Neural-network predictions for real and hypothetical materials (not calculations)

Task: estimate the ML-DFT (r2SCAN) result for amorphous 78SiO2-13Al2O3-9TiO2 (mol%) (remark: a learned potential made the glass).
Answer: formation energy E_f -2.96 eV/atom

Task: estimate the ML-r²SCAN+D3 result for amorphous Te24Sb9Ge7Se60 (remark: a learned potential made the glass).
Answer: formation energy E_f -0.04 eV/atom

Q: What does ML-DFT (r2SCAN) give for amorphous 47.1Y2O3-21Sc2O3-31.9SiO2 (mol%) (remark: a learned potential made the glass)?
A: The formation energy E_f is -3.47 eV/atom.

Q: What does ML-DFT (r2SCAN) give for amorphous 56.1TeO2-25.2Al2O3-18.7Sc2O3 (mol%) (remark: a learned potential made the glass)?
A: The formation energy E_f is -2.49 eV/atom.